Approximate values from a learned model for possibly hypothetical materials

ML-r2SCAN meta-GGA run on BaNb10SiO19 (space group P6_3, no. 173) finished: electron-polaron mass m_pol = 5 m₀
ML-r2SCAN+rVV10 and r2SCAN run on CaBeZnSe4 (space group I-42d) finished: electron-polaron mass m_pol = 0.9 m₀